# Predictions of a model fitted to DFT (not first-principles results)

Calculations on Co2(AsO4)Br [P21/m, #11] (at 300 K) with ML-r²SCAN+U yield a median speed (heat carriers) of 2.47 km/s.
Calculations on BaY2PbO6 [P21/m] (at 300 K) with ML-r²SCAN yield a median speed (heat carriers) of 2.61 km/s.
Calculations on Y4Ti3O12 [Imm2, #44] (at 300 K) with ML-r²SCAN yield a median speed (heat carriers) of 3.59 km/s.
Calculations on ordered Ba1.2Sr0.8CrTe3 [P-1, #2] (at 300 K) with ML-r²SCAN yield a median speed (heat carriers) of 1.55 km/s.
Calculations on Rb2BiMoO4(NbO4) [Ibca, #73] (at 300 K) with ML-r²SCAN yield a median speed (heat carriers) of 1.67 km/s.
With ML-r²SCAN, we obtain for Cu2SiS3 [C2, #5] (at 300 K) a median speed (heat carriers) of 3.02 km/s.
With ML-r²SCAN, we obtain for MnAs4PtS8 [C2/m, #12] (at 300 K) a median speed (heat carriers) of 2.10 km/s.
Calculations on Al8C5 [R-3m] (at 300 K) with ML-r²SCAN yield a median speed (heat carriers) of 5.61 km/s.